Approximate values from a learned model:

an ML model of a dielectric-dependent hybrid + spin-orbit coupling predicts that the β-AlGaO3/β-Ga2O3 heterojunction grown on β-In0.25Ga1.75O3(010) (remark: this method failed a lab check) has a VBO (β-AlGaO3 relative to β-Ga2O3) of -0.01 eV. ML-r²SCAN gives Ti and Te on each other's sites in Ti2Te3 (I4/m) (charge: 0) an antisite pair formation energy (nearby sites) of 5.33 eV. ML-r2SCAN+U+rVV10 gives Cu3Ti2O6 (C2/m) (remark: without LO-TO splitting) a maximum zone-center phonon frequency (no LO-TO splitting) of 763 cm-1. ML-r2SCAN+rVV10 gives orthorhombic Bi2 In2 Y5 (#64) a plasma frequency of 1.27 eV.